Properties predicted by machine learning for known or invented materials:

formula, symmetry, case, functional, remark, result
β-AlIn0.25Ga0.75O3/β-Al0.75In0.5Ga0.75O3 interface on a (−201) β-Ga2O3 substrate, -, -, an ML model of a dielectric-dependent hybrid + spin-orbit coupling, this method failed a lab check, barrier height for holes going from the first layer to the second layer -0.37 eV
GdAs7O12, "Cmcm, no. 63", at a temperature of 300 K, ML-r2SCAN, -, isotopically pure lattice thermal conductivity 1.44 W/(m·K)
LaRuGa2, "Cmcm, no. 63", (110)-oriented surface, ML-RPBE, -, hydrogen adsorption energy calculated with the RPBE functional -0.38 eV
melt-quenched amorphous Mg0.4Ta0.32In0.28O1.62, -, -, ML-r2SCAN+rVV10, a learned potential made the glass, Young's modulus 113 GPa
largely disordered HfPt on amorphous HfO2 with 2 O/nm² between them, -, -, ML-r2SCAN, a learned potential made the glass; this method failed a lab check, "effective gate work function φm,eff 3.65 eV"
"silicon(110) covered by Pd5In3, with Au segregated at the interface", -, -, ML-r2SCAN, -, γ_int 0.42 J/m^2
Nd3NiAlS7, "P63, no. 173", (21-30)-oriented surface, ML-r2SCAN+rVV10, 4f levels left out, ionisation energy 4.64 eV
Ba4CuInS6, P21/c, "(001) surface, from the bulk band edges", ML-HSE06, -, ionisation energy 4.67 eV